Estimated by a model fitted to DFT

| Crystal | Functional | Interface separation energy [J/m²] |
|---|---|---|
| orthorhombic ScGe₂(010) deposited on η′-Cu₆Sn₅(001) | surrogate r2SCAN+rVV10 | 2.03 |
| cubic LuNiSb(110) deposited on cubic InAs(110) | surrogate r2SCAN+rVV10 | 1.95 |